Crystal	Symmetry	Case	Functional	Remark	Result
In0.5Al0.0625Ga0.4375As/In0.1875Al0.8125As0.3125P0.6875 on GaAs(001)	-	-	ML-HSE06 + spin-orbit coupling	this method failed a lab check	ΔE$_{c}$ (In$_{0.1875}$Al$_{0.8125}$As$_{0.3125}$P$_{0.6875}$ relative to In$_{0.5}$Al$_{0.0625}$Ga$_{0.4375}$As) 0.3 eV
TlGaSSe	P3m1	-	ML-r²SCAN+rVV10	-	compression modulus 35 GPa
AgO3Se	P21/m, #11	-	ML-r²SCAN+rVV10	-	compression modulus 45 GPa
LiY$_{3}$GeS$_{7}$	P6$_{3}$	Li vacancy	ML-r²SCAN with HSE06 band edges	further charges may be stable	E(0/1−) - E$_{VBM}$ 0.5 eV
Sb$_{16}$Se$_{21}$S$_{3}$	P$\bar{1}$	substitutional Ge on the Sb site	an ML model of the study of a defect (r²SCAN+rVV10, against HSE06's band edges)	further charges may be stable	mid-gap defect formation energy in the most favourable chemical-potential limit 0.3 eV
Zn$_{2}$SiO$_{4}$ (zinc silicate)	Pnma	substitutional Eu on the Zn site	ML-r²SCAN with HSE06 band edges	further charges may be stable	E(1+/0) - E$_{VBM}$ 3.0 eV
Fe$_{5}$NiRh$_{2}$	I4/mmm	-	ML-DFT-r2SCAN	-	bulk resistivity at room temperature 7 micro-ohm cm
P21/m TaSe3(001) on I-42d SiO2(100)	-	-	ML-r²SCAN+rVV10 with HSE06 band edges	this method failed a lab check	barrier height Φ$_{Bn}$ 3.1 eV
PuBr3-type dysprosium chloride (021)/hexagonal molybdenum disulfide (0001)	-	-	ML-r²SCAN+rVV10	this method failed a lab check	ideal work of separation 0.2 J/m^2
Li$_{3}$Ge$_{9}$B$_{36}$C	R3m	-	ML-DFT-r2SCAN	-	ε(0) 14
LaMoO6Y	P312, #149	-	ML-DFT-r2SCAN	without LO-TO splitting	top zone-centre optical mode 745 1/cm
VRh	P4/mmm	(112) surface	ML-DFT-r2SCAN	-	WF 4.0 eV